Estimates for ideal, clean interfaces

crystal & theory & remark & work of separation [J/m²] \\
\hline
Mo3Ge (100) deposited on WP2 (010) & surrogate r2SCAN+rVV10 & - & 3.23 \\
Cmcm BaZnOS(010) on Pnma Li3PO4(101) & surrogate r2SCAN+rVV10 & - & 0.55 \\
ThRh3 (110) deposited on YGe (001) & surrogate r2SCAN+rVV10 & - & 4.02 \\
Fm-3m ScSe(100) on Pm-3m HfIr3(100) & surrogate r2SCAN+rVV10 & - & 3.42 \\
TiIr3 (110) deposited on Ru (10-10) & surrogate r2SCAN+rVV10 & - & 5.1 \\
PaAs2 (001) deposited on MgGeP2 (110) & surrogate r2SCAN+rVV10 & this method failed a lab check: work of separation & 1.12 \\
Nb (111) deposited on AgCuS (001) & surrogate r2SCAN+rVV10 & this method failed a lab check: work of separation & 3.56 \\
ScB2 (10-11) deposited on BaAg2 (112) & surrogate r2SCAN+rVV10 & - & 1.74 \\
tetragonal MoO2 (100) deposited on CrB4 (001) & surrogate r2SCAN+rVV10 & - & 2.89 \\
Mo (110) deposited on HgIn (10-14) & surrogate r2SCAN+rVV10 & - & 2.56 \\
RbLuS2 (0001) deposited on RuAl2 (001) & surrogate r2SCAN+rVV10 & - & 0.35 \\
Al (110) deposited on Sm2O2S (0001) & surrogate r2SCAN+rVV10 & this method failed a lab check: work of separation & 1.29 \\
hexagonal GaN (11-20) deposited on WO3 (001) & surrogate r2SCAN+rVV10 & - & 0.75 \\
AlB2 (10-12) deposited on NiO (100) & surrogate r2SCAN+rVV10 & this method failed a lab check: work of separation & 1.88 \\
P21/c Co2Al9(101) on Fm-3m NbN(100) & surrogate r2SCAN+rVV10 & - & 2.25 \\
P3221 SiO2(10-10) on Cmc21 Ca3Ti2O7(110) & surrogate r2SCAN+rVV10 & - & 2.08 \\
Bi4Se3 (0001) deposited on YbSi2 (11-21) & surrogate r2SCAN+rVV10 & - & 0.85 \\
MnSb (10-10) deposited on CoAsS (010) & surrogate r2SCAN+rVV10 & this method failed a lab check: work of separation & 1.18 \\
Fd-3m Si(100) on Pnma Sb2Se3(100) & surrogate r2SCAN+rVV10 & - & 1.25 \\
NbB (111) deposited on PdCoO2 (01-12) & surrogate r2SCAN+rVV10 & - & 3.14 \\
Ba2PdF6 (100) deposited on Ba3TiS5 (001) & surrogate r2SCAN+rVV10 & - & 1.16 \\
Cu (110) deposited on Ti6O (10-10) & surrogate r2SCAN+rVV10 & - & 4.35 \\
Ir3Si (101) deposited on ZrB2 (11-20) & surrogate r2SCAN+rVV10 & - & 4.96 \\
Pnma Co2Si(100) on P63/mmc InGaO3(0001) & surrogate r2SCAN+rVV10 & this method failed a lab check: work of separation & 1.61 \\
Os(0001) on Ta-ended TaB2(0001) (aluminium diboride structure) & surrogate r2SCAN+rVV10 & this method has passed no lab check, and failed one on pairs that react & 6.15 \\
AlPO4 (10−12) with a Sc (0001) overlayer & surrogate r2SCAN+rVV10 & this method failed a lab check: a work of adhesion's change between two substrates & 2.09 \\
HfSi (210) with a CuAu (101) overlayer & surrogate r2SCAN+rVV10 & this method has passed no lab check, and failed one on pairs that react & 2.87 \\
hexagonal Co (0001) deposited on Tl (10-10) & surrogate r2SCAN+rVV10 & - & 1.99 \\
ScSi (010) deposited on CaTiO3 (001) & surrogate r2SCAN+rVV10 & this method failed a lab check: work of separation & 1.41 \\
LaH2 (110) deposited on Ti5Se4 (110) & surrogate r2SCAN+rVV10 & - & 1 \\
ScPt (110) deposited on RuB2 (110) & surrogate r2SCAN+rVV10 & - & 3.8 \\
Pm-3m YZn(110) on F-43m TiCoSb(110) & surrogate r2SCAN+rVV10 & this method failed a lab check: work of separation & 2.61 \\